# Approximate values from a learned model for real and hypothetical materials

amorphous Ti0.9Lu0.1Te1.95 on monolayer MoSe2; ML-r²SCAN with hybrid band edges (remark: a learned potential made the glass; this method failed a lab check); conduction band offset (Ti₀.₉Lu₀.₁Te₁.₉₅ relative to MoSe₂) 0.9 eV
Cu (111) on Ti-terminated Ti₂AlC (0001) (211 MAX type); ML-r²SCAN+rVV10 (remark: this method failed a lab check); separation work 4.3 J/m2